Estimates, from a fitted model

For each compound: ML-estimated bandgap [eV]; ML-estimated Debye temperature [K]; ML-estimated total thermal conductivity [W/(m K)]; ML-estimated formation energy [eV/atom]; ML-estimated volume per atom V₀ [Å³]
K1.98Na0.02Ag3Sb3S7 | 2.07, 176, 0.55, -0.50, 25.2
Ge0.06S0.07Pb0.93Se0.94 | 0.27, 170, 1.12, -0.48, 28.3
BaAu2(WO4)4 | 2.51, 252, 2.15, -1.89, 14.51
Cr0.79Ga0.21CuO2 | 2.98, 455, 3.70, -1.70, 10.91
KNb2ZrSe10 | 1.15, 182, 0.97, -0.93, 26.1
KNdGeO4 | 5.25, 379, 2.35, -2.77, 15.15
Eu2S3 | 1.69, 264, 1.92, -2.18, 22.3
Sn0.76Ge0.24O2 | 3.83, 569, 34.0, -1.97, 11.21